Within ML-r2SCAN, non-crystalline ZnInSiTaOx (Zn:In:Si:Ta = 65:15:11:9) (remark: a learned potential made the glass) is found to have a static dielectric constant of 13.
Ti (0001) (P6₃/mmc) covered by Sn (110) (I4₁/amd), coincidence cell 3 was studied in ML-r2SCAN+rVV10 (remark: this method failed a lab check), where its work of separation equals 3.0 J/m².
Within ML-r2SCAN+rVV10, InOF (100) (Fddd) covered by Pd₂Si (0001) (P6̄2m) (remark: this method failed a lab check) is found to have a work of separation of 1.6 J/m².
monolayer HfSe2 on Os(10-10) was studied in ML-r2SCAN+rVV10 with HSE06 band edges (remark: this method failed a lab check), where its electron barrier equals 0.4 eV.